ML-r²SCAN predicts that a crystalline VWC₂ gate on a-ZrO₂ (remark: a learned potential made the glass) has a unrelaxed work of separation of 1.43 J/m². ML-r²SCAN predicts that Ni3Ir on amorphous HfO2 with 7 O/nm² between them (remark: a learned potential made the glass) has a unrelaxed work of separation of 2.43 J/m². ML-r²SCAN predicts that a crystalline HfTl gate on a-HfO₂ (remark: a learned potential made the glass) has a unrelaxed work of separation of 2.59 J/m². ML-r²SCAN predicts that Sb3Be on amorphous HfO2 with 4.5 O/nm² between them (remark: a learned potential made the glass) has a unrelaxed work of separation of 3.02 J/m². ML-r²SCAN gives AuBe on amorphous HfSiO4 (remark: a learned potential made the glass) a unrelaxed work of separation of 1.66 J/m². ML-r²SCAN predicts that a largely disordered PbV gate on a-ZrO₂ (remark: a learned potential made the glass) has a unrelaxed work of separation of 1.10 J/m². ML-r²SCAN gives a Rh₃Ni gate on a-ZrO₂, with 7 O/nm² at the interface (remark: a learned potential made the glass) a unrelaxed work of separation of 1.99 J/m². ML-r²SCAN predicts that Nb3Mo on amorphous HfO2 (remark: a learned potential made the glass) has a unrelaxed work of separation of 3.03 J/m². ML-r²SCAN gives a largely disordered AlW gate on a-HfO₂, with 4.5 O/nm² at the interface (remark: a learned potential made the glass) a unrelaxed work of separation of 3.30 J/m². ML-r²SCAN gives a crystalline W₃Ru gate on a-ZrO₂ (remark: a learned potential made the glass) a unrelaxed work of separation of 3.07 J/m². ML-r²SCAN gives largely disordered Ni3Zr on amorphous HfO2 with 4.5 O/nm² between them (remark: a learned potential made the glass) a unrelaxed work of separation of 3.71 J/m². ML-r²SCAN gives a Pd₃Bi gate on a-ZrO₂ (remark: a learned potential made the glass) a unrelaxed work of separation of 0.47 J/m². ML-r²SCAN predicts that a crystalline NiW gate on a-Al₂O₃ (remark: a learned potential made the glass) has a unrelaxed work of separation of 2.51 J/m². ML-r²SCAN predicts that a Ta₃Pd gate on a-SiO₂ (remark: a learned potential made the glass) has a unrelaxed work of separation of 1.67 J/m². ML-r²SCAN predicts that NiV on amorphous HfO2 (remark: a learned potential made the glass) has a unrelaxed work of separation of 2.81 J/m². ML-r²SCAN gives an OsNb gate on a-HfO₂ (remark: a learned potential made the glass) a unrelaxed work of separation of 3.15 J/m². ML-r²SCAN predicts that a crystalline Ag gate on a-SiO₂ (remark: a learned potential made the glass) has a unrelaxed work of separation of 0.11 J/m². ML-r²SCAN gives a crystalline AlZrN₂ gate on a-HfO₂ (remark: a learned potential made the glass) a unrelaxed work of separation of 2.94 J/m². ML-r²SCAN predicts that a Pd₃Mo gate on a-HfO₂ (remark: a learned potential made the glass) has a unrelaxed work of separation of 1.37 J/m². ML-r²SCAN gives BaNb on amorphous SiO2 (remark: a learned potential made the glass) a unrelaxed work of separation of 2.49 J/m². ML-r²SCAN gives a BaMn gate on a-HfSiO₄ (remark: a learned potential made the glass) a unrelaxed work of separation of 2.24 J/m². ML-r²SCAN gives largely disordered HfZr on amorphous SiO2 (remark: a learned potential made the glass) a unrelaxed work of separation of 3.58 J/m². ML-r²SCAN gives crystalline HfSrC2 on amorphous HfO2 with 7 O/nm² between them (remark: a learned potential made the glass) a unrelaxed work of separation of 2.67 J/m². ML-r²SCAN predicts that a Si₃Nb gate on a-ZrO₂ (remark: a learned potential made the glass) has a unrelaxed work of separation of 1.76 J/m². ML-r²SCAN predicts that a crystalline HfAuN₂ gate on a-Al₂O₃ (remark: a learned potential made the glass) has a unrelaxed work of separation of 1.60 J/m². ML-r²SCAN gives a Ni₃Ti gate on a-Al₂O₃ (remark: a learned potential made the glass) a unrelaxed work of separation of 2.09 J/m². ML-r²SCAN predicts that a crystalline NbRu gate on a-HfSiO₄ (remark: a learned potential made the glass) has a unrelaxed work of separation of 2.26 J/m². ML-r²SCAN predicts that a Mn₃Be gate on a-SiO₂ (remark: a learned potential made the glass) has a unrelaxed work of separation of 1.47 J/m². ML-r²SCAN predicts that a largely disordered Y₃Pt gate on a-HfO₂, with 2 O/nm² at the interface (remark: a learned potential made the glass) has a unrelaxed work of separation of 4.14 J/m². ML-r²SCAN predicts that largely disordered LaMo on amorphous Al2O3 (remark: a learned potential made the glass) has a unrelaxed work of separation of 3.41 J/m². ML-r²SCAN gives crystalline Nb3OsC4 on amorphous Al2O3 with 7 O/nm² between them (remark: a learned potential made the glass) a unrelaxed work of separation of 1.77 J/m². ML-r²SCAN predicts that a Ti₃Ag gate on a-ZrO₂ (remark: a learned potential made the glass) has a unrelaxed work of separation of 3.63 J/m².